Machine-learning estimates, not calculations

compound	symmetry	case	method	binding energy of the complex (isolated defects minus complex) for (Cuᵢ-Oᵢ)[2+] from Cuᵢ[2+] + Oᵢ[0] [eV]
monoclinic HfO2	P21/c	interstitial Cu next to interstitial O	surrogate hybrid DFT (HSE06)	0.26